Calculated results with some random noise added

approximate HSE06 gives the V_O defect as a nearest neighbour of a vacancy left by a missing O atom in anatase TiO2 (remark: the host may rearrange around v_O–v_O(+3); at or just beyond a band edge in HSE06) a transition level above valence band (+4/+3) of 3.85 eV. approximate r2SCAN gives mobile interstitial Cu with charge +1 in Sc2O3 (bixbyite) a hopping barrier for long-range diffusion (in all three dimensions) of 0.02 eV. approximate r2SCAN gives vacancy-mediated Mg diffusion in CaF2 in Fm-3m (fluorite-type, on Ca's site, paired with a vacancy of Ca, charge -2) a hopping barrier for long-range diffusion (in all three dimensions) of 1.93 eV. approximate HSE06 hybrid DFT predicts that F on C's site next to vanadium (V, which isn't a vacancy) on Si's site in 4H-SiC in P63mc (remark: F_C–vanadium_Si(+4) may not be converged) has a transition level above valence band (+4/+3) of -0.12 eV. approximate HSE06 predicts that interstitial H in C in Fd-3m has a +1/0 ionization level above the VBM of 1.26 eV. approximate HSE06 gives a Hf atom occupying an Y site paired with a vacancy on the O site in C-type Y2O3 an energy lowering upon pairing, Hf_Y(+1) + v_O(0) → Hf_Y–v_O(+1) of 0.3 eV. approximate HSE06 gives a Be_Ga substitution next to Zn at a Ga site in wurtzite GaN a transition level for -1/-2 relative to the VBM of 0.99 eV. approximate HSE06 gives the Ga_Zr-N_O pair in monoclinic ZrO2 a binding energy, neutral complex from neutral partners of 2.13 eV. approximate HSE06 gives a nearest-neighbor pair of an oxygen interstitial and a tin atom occupying a silicon site in α-quartz SiO2 in P3221 (remark: the host may rearrange around Sn_Si–O_i(-1)) a position of the 0/-1 level above the VBM of 3.55 eV. approximate HSE06 predicts that the Li_Zn substitutional defect as a nearest neighbour of Zn on the Ga sublattice in InGaZnO4 in P2/m (an ordered alloy) has a binding energy (positive if they attract) (Li_Zn(-1) + Zn_Ga(0) → Li_Zn–Zn_Ga(-1)) of 0.2 eV. approximate HSE06 gives the Si_Al-Ti_Al pair in w-AlN an energy released by the reaction Si_Al(+1) + Ti_Al(-1) → Si_Al–Ti_Al(0) of 0.72 eV. approximate r2SCAN gives La migration by the interstitial mechanism in Y3Al5O12 in Ia-3d (garnet, charge +3) (remark: r2SCAN's barrier changed by -0.34 eV from the smaller supercell to the larger, so it may not be converged in the cell's size; In r2SCAN a form with the displaced host atom further from the guest, or the host further rearranged, lies up to 0.4 eV below the lowest compact form) a migration barrier (in all three dimensions) of 1.58 eV. approximate HSE06 predicts that the Al-on-Si substitution and substitutional F on the O site side by side in zircon, ZrSiO4 has a charge-conserving binding energy for Al_Si(-1) + F_O(+1) → Al_Si–F_O(0) of 0.87 eV. approximate HSE06 predicts that C occupying one O site next to Ga at a site normally held by Al in α-Al2O3 (remark: C_O–Ga_Al(+6) may not be converged; C_O(+6) may not be converged) has a binding energy associated with C_O(+6) + Ga_Al(0) → C_O–Ga_Al(+6) of -0.14 eV. approximate r2SCAN gives the +1 state of the Na interstitial in GeO2 in P42/mnm (rutile) a migration energy (along [0 0 1]) of 0.29 eV. approximate HSE06 gives a vacancy left by a missing O atom paired with an empty Al lattice site at nearest-neighbour distance in rhombohedral LaAlO3 a transition level above valence band (-1/-2) of 4.51 eV. approximate HSE06 predicts that the first-neighbour pair formed by the N-on-O substitution and La substituting for Hf in hafnon, HfSiO4 has a binding energy associated with La_Hf(-1) + N_O(+1) → La_Hf–N_O(0) of 0.61 eV. approximate HSE06 predicts that a single Zr atom replacing Ga paired with N substituting for O at nearest-neighbour distance in β-Ga2O3 in C2/m has a binding energy for N_O(-1) + Zr_Ga(+1) → N_O–Zr_Ga(0) of 0.31 eV. approximate r2SCAN predicts that Cr interstitial in the +2 charge state in BN in F-43m (zinc-blende, unpaired electrons: 2) has a migration energy (in all three dimensions) of 2.09 eV. approximate HSE06 predicts that the C_O-Mg_Hf pair in HfZrO4 in Pc (an ordered alloy) has a binding energy associated with C_O(-2) + Mg_Hf(-2) → C_O–Mg_Hf(-4) of -1.01 eV. approximate HSE06 gives the nearest-neighbour pair of Li occupying one Zn site and Ga occupying one Zn site in wurtzite ZnO in P63mc (remark: Li_Zn probably holds its hole too weakly here) a complex binding energy with E_F at mid-gap of 0.41 eV. approximate HSE06 gives In on the Hf sublattice immediately neighbouring In at a site normally held by Hf in monoclinic HfO2 in P21/c a 0/-2 level, VBM-referenced of 1.17 eV.